Estimates for ideal, clean interfaces

{"compound": "Pnma CoB(001) on P-31c Ti6O(0001)", "method": "estimated r²SCAN+rVV10", "W_sep [J/m^2]": 6.4}
{"compound": "cubic TiC(100)/orthorhombic AuSn₄(110) junction", "method": "estimated r²SCAN+rVV10", "W_sep [J/m^2]": 1.5}